{"compound": "rutile iridium oxide (110) grown on cubic barium sulfide (100)", "method": "ML-r2SCAN+rVV10", "remark": "this method failed a lab check", "ideal work of separation [J/m2]": 1.30}
{"compound": "tetragonal CdZnTe2 (100) [zincblende (110)] grown on cubic Ca3SnO (110)", "method": "ML-r2SCAN+rVV10", "remark": "this method failed a lab check", "ideal work of separation [J/m2]": 1.05}
{"compound": "Fm-3m NdTe(100) on Pm-3m HoMg(100)", "method": "ML-r2SCAN+rVV10", "remark": "this method failed a lab check", "ideal work of separation [J/m2]": 1.35}
{"compound": "P-3m1 PdTe2(0001) on P63/mmc Cr2AlC(0001)", "method": "ML-r2SCAN+rVV10", "remark": "this method failed a lab check", "ideal work of separation [J/m2]": 2.79}
{"compound": "rhombohedral AgScO2 (0001) grown on half-Heusler ZrCoBi (110)", "method": "ML-r2SCAN+rVV10", "remark": "this method failed a lab check", "ideal work of separation [J/m2]": 2.26}
{"compound": "rhombohedral SmSI (0001) grown on hcp erbium (0001)", "method": "ML-r2SCAN+rVV10", "remark": "this method failed a lab check", "ideal work of separation [J/m2]": 0.87}
{"compound": "Pa-3 ZnSe2(110) on P6/mmm HfB2(0001), fit 4", "method": "ML-r2SCAN+rVV10", "remark": "this method failed a lab check", "ideal work of separation [J/m2]": 3.65}
{"compound": "tetragonal tin (100) grown on cubic zirconia (110)", "method": "ML-r2SCAN+rVV10", "remark": "this method failed a lab check", "ideal work of separation [J/m2]": 0.76}
{"compound": "hexagonal vanadium aluminum carbide (0001) grown on orthorhombic AlGaN2 (100) [wurtzite (11-20)]", "method": "ML-r2SCAN+rVV10", "remark": "this method failed a lab check", "ideal work of separation [J/m2]": 3.44}
{"compound": "fcc aluminum (111) grown on tetragonal zirconia (100)", "method": "ML-r2SCAN+rVV10", "remark": "this method failed a lab check", "ideal work of separation [J/m2]": 1.19}
{"compound": "cubic boron phosphide (110) grown on tetragonal copper dialuminide (110)", "method": "ML-r2SCAN+rVV10", "remark": "this method failed a lab check", "ideal work of separation [J/m2]": 2.05}
{"compound": "cubic FeNi3 (110) grown on orthorhombic strontium zinc oxide (001)", "method": "ML-r2SCAN+rVV10", "remark": "this method failed a lab check", "ideal work of separation [J/m2]": 2.03}